# Values estimated by a neural network for known or invented materials

the KHoS$_{2}$(10-11)/CuPN$_{2}$(101) interface was studied in ML-r2SCAN+rVV10 (remark: this method failed a lab check), where its ideal work of separation equals 1.27 J/m².

Within ML-r2SCAN, AuIrTa in #44 is found to have a plasma frequency ω$_{p}$ of 4.92 eV.

Within ML-r2SCAN with HSE06 band edges, a N-on-O substitution in CaO$_{5}$Sr$_{4}$ in #87 (remark: further charges may be stable) is found to have a (0/-) CTL above the VBM of 2.59 eV.

F$_{12}$K$_{4}$SnZn$_{3}$ in #229 (at T = 300 K) was studied in ML-r2SCAN, where its lattice thermal conductivity κ$_{l}$ in the absence of isotopic disorder equals 1.32 W m⁻¹ K⁻¹.

Hf and V on each other's sites in Hf3V4O16 in P-1 (charge: 0) was studied in ML-r2SCAN+U, where its E$_{f}$ (close antisite pair) equals 1.89 eV.

Within ML-r2SCAN, a (110)-oriented Ag$_{2}$CdLu surface in #225 is found to have a vacuum work function of 3.92 eV.

Co$_{5}$Ga$_{3}$Ge$_{10}$Mn$_{2}$Ni$_{5}$ in #160 was studied in ML-r2SCAN, where its bulk elastic modulus equals 138 GPa.

Within ML-r2SCAN, CaCuNRu in #129 is found to have an electrical resistivity at 300 K of 15.4 uOhm cm.

Within ML-r2SCAN+rVV10 with HSE06 band edges, the K$_{2}$O(111)/ferroelectric orthorhombic HfO$_{2}$(100) interface is found to have a band offset VBM(K$_{2}$O) − VBM(HfO$_{2}$) of 4.62 eV.

Within ML-r2SCAN+rVV10, non-crystalline Zr$_{0.91}$Si$_{0.09}$O$_{x}$ (remark: a learned potential made the glass) is found to have a dens. of 5.25 g/cm3.

Within ML-HSE06, ILa$_{4}$O$_{4}$Sb in #65 is found to have a predicted band-gap energy of 1.78 eV.

amorphous W50Al35Hf15 oxide was studied in ML-r2SCAN with HSE06's shift (remark: a learned potential made the glass; this method failed a lab check), where its predicted Tauc-plot optical bandgap equals 4.27 eV.

Within ML-HSE06+SOC, the AlAsSb (Sb fraction 0.8125)/AlGaSb (Al fraction 0.9375) heterojunction on GaAs$_{0.0625}$Sb$_{0.9375}$(001) (remark: this method failed a lab check) is found to have a band offset CBM(Al$_{0.9375}$Ga$_{0.0625}$Sb) − CBM(AlAs$_{0.1875}$Sb$_{0.8125}$) of 0.06 eV.

Within ML-r2SCAN, GaP(100) with a ScAu overlayer is found to have an interface energy E$_{int}$ of -0.08 J/m².

Within ML-r2SCAN, AuCs$_{2}$O$_{4}$P in #9 is found to have a CBM effective mass of 1.07 mₑ.

the β-(In$_{0.125}$Ga$_{0.875}$)$_{2}$O$_{3}$/β-AlGaO$_{3}$ heterojunction on β-In$_{0.25}$Ga$_{1.75}$O$_{3}$(010) was studied in an ML model of a dielectric-dependent hybrid+SOC (remark: this method failed a lab check), where its band offset CBM(β-AlGaO$_{3}$) − CBM(β-In$_{0.25}$Ga$_{1.75}$O$_{3}$) equals 1.21 eV.

a (001)-oriented As$_{2}$BaZr surface in #59 was studied in ML-r2SCAN, where its vacuum work function equals 2.52 eV.

Within ML-r2SCAN, the (100) surface of K4Ca(CN2)3 in Im-3m is found to have an ionisation energy of 2.82 eV.

Within ML-PBEsol, the (110) surface of Zr4N5 in I4/m is found to have a vacuum work function of 2.89 eV.

AmBa$_{2}$O$_{6}$Pd in #225 was studied in ML-r2SCAN, where its plasma frequency ω$_{p}$ equals 1.55 eV.

a (113)-oriented GeMn$_{2}$Sn surface in #123 was studied in ML-r2SCAN, where its vacuum work function equals 4.25 eV.

A dilute Hf solute in Cr in Im-3m was studied in ML-r2SCAN, where its heat of solution ΔH$_{sol}$ from the pure element equals 1.44 eV.

single-layer GaS contacted by NiSi$_{2}$(110) was studied in ML-r2SCAN+rVV10, where its work per unit area to rigidly separate the interface equals 0.31 J/m².

Within ML-r2SCAN, a (201)-oriented Sn$_{3}$Te$_{2}$Zr surface in #12 is found to have a vacuum work function of 4.38 eV.